compound; symmetry; functional; electronic permittivity
La2W2Se9; P-4; ML-r2SCAN+U; 9.6